Machine-learning estimates, not calculations

{"compound": "monoclinic ZrO2", "system": "interstitial C beside C replacing a Zr atom", "method": "ML-estimated HSE06", "binding energy (positive if they attract) (C_Zr(-2) + C_i(-2) → C_Zr–C_i(-4)) [eV]": 2.34}
{"compound": "silicon", "system": "As_Si-Mg_Si complex", "method": "ML-HSE06", "binding energy with the Fermi level at mid-gap [eV]": 1.4}
{"compound": "bixbyite Y2O3", "system": "single K atom replacing Y immediately neighbouring one Si atom in place of a host Y atom", "method": "estimated HSE06", "binding energy of the complex formed via K_Y(-1) + Si_Y(+1) → K_Y–Si_Y(0) [eV]": 1.34}
{"compound": "alpha-quartz SiO2", "space_group": "P3221", "system": "Zn-on-Si substitution directly beside Ga on the Si sublattice", "method": "ML-HSE06", "reaction energy gain for Ga_Si(-1) + Zn_Si(0) → Ga_Si–Zn_Si(-1) [eV]": 0.87}
{"compound": "monoclinic HfO2", "system": "Sn_Hf-K_i pair", "method": "ML-predicted HSE06", "binding energy (positive if they attract) (Sn_Hf(-2) + K_i(+1) → Sn_Hf–K_i(-1)) [eV]": 0.8}
{"compound": "bulk hexagonal BN", "system": "single Mg atom replacing B in the first coordination shell of a single C atom replacing B", "method": "estimated HSE06", "binding energy (Fermi level at mid-gap) [eV]": 1.95}
{"compound": "MgO", "space_group": "Fm-3m", "system": "H_i defect next to an extra Co atom between lattice sites", "method": "surrogate HSE06", "equilibrium binding energy at mid-gap [eV]": 0.01}
{"compound": "tetragonal GeO2", "system": "nearest-neighbor pair of a lithium interstitial and iron on the germanium site", "method": "ML-predicted HSE06", "complex binding energy, Fe_Ge(+1) + Li_i(+1) → Fe_Ge–Li_i(+2) [eV]": -0.2}
{"compound": "InGaZnO4", "space_group": "P2/m", "system": "complex of Ca replacing an In atom and substitutional P on the Ga sublattice, an ordered alloy", "method": "estimated HSE06", "binding energy (positive if they attract) (Fermi level at the valence band's top) [eV]": 0.21}
{"compound": "sapphire (Al2O3)", "system": "Sr on Al's site next to a vacancy of Al", "method": "ML-estimated HSE06", "energy lowering upon pairing, Sr_Al(-1) + v_Al(-1) → Sr_Al–v_Al(-2) [eV]": 1.49}
{"compound": "4H-SiC", "system": "Au_Si-Sc_Si pair", "method": "surrogate HSE06", "charge-conserving binding energy for Au_Si(0) + Sc_Si(0) → Au_Si–Sc_Si(0) [eV]": 0.5}
{"compound": "sinoite (disilicon dinitride oxide)", "system": "interstitial vanadium adjacent to F replacing N", "method": "ML-predicted HSE06", "pair binding energy (positive = bound) for (F(N)-vanadiumᵢ)²⁻ formed from F(N)²⁻ + vanadiumᵢ⁰ [eV]": 1.71}
{"compound": "wurtzite GaN", "space_group": "P63mc", "system": "scandium on the gallium site paired with a chromium interstitial", "method": "surrogate HSE06", "binding energy (positive if they attract) (Sc_Ga(0) + Cr_i(+3) → Sc_Ga–Cr_i(+3)) [eV]": 0.27}
{"compound": "zircon-type HfSiO4", "system": "one Zn atom in place of a host Si atom as a nearest neighbour of an empty Hf lattice site", "method": "ML-estimated HSE06", "binding energy (attraction positive) for Zn_Si(0) + v_Hf(+2) → Zn_Si–v_Hf(+2) [eV]": 1.33}
{"compound": "monoclinic Ga2O3", "system": "Mo on Ga's site next to interstitial N", "method": "ML-HSE06", "binding energy (Fermi level at the host's own trapped hole's level) [eV]": -2.35}
{"compound": "bixbyite In2O3", "system": "first-neighbour pair formed by Fe substituting for In and Al occupying one In site", "method": "ML-predicted HSE06", "pair binding energy for a Fermi level at mid-gap [eV]": -0.01}